Properties predicted by machine learning for materials that may not exist (not first-principles results):

Formula & Symmetry & Method & Refractive index at 589 nm (E ⊥ c) \\
\hline
GaAsS4 & I41/acd & ML-r2SCAN+rVV10 shifted to the HSE06 gap & 2.4 \\
Rb2Cl2GaP & P3m1 & ML-r2SCAN+rVV10 shifted to the HSE06 gap & 2.1 \\
CaAl2SnO6 & R3 & ML-r2SCAN shifted to the HSE06 gap & 1.9 \\
LaCrTeO6 & P-31c & ML-r2SCAN+U shifted to the HSE06 gap & 2.0 \\
La2H2IF3 & P3m1 & ML-r2SCAN shifted to the HSE06 gap with spin–orbit coupling & 2.0 \\
Ag3LiS2 & R-3m & ML-r2SCAN+rVV10 shifted to the HSE06 gap & 2.7 \\
Ca2UMoO6 & R3 & ML-r2SCAN+U shifted to the HSE06 gap & 2.3 \\
Al2BiSb & P-4m2 & ML-r2SCAN+rVV10 shifted to the HSE06 gap & 4.2 \\
Rb3BiSb2Te6 & P-3m1 & ML-r2SCAN shifted to the HSE06 gap & 5.2 \\
CaAg2O2 & I4/mmm & ML-r2SCAN shifted to the HSE06 gap & 2.6 \\
NaKSeO4 & I-4 & ML-r2SCAN shifted to the HSE06 gap & 1.6 \\
K2PtO2 & I4/mmm & ML-r2SCAN shifted to the HSE06 gap & 1.9 \\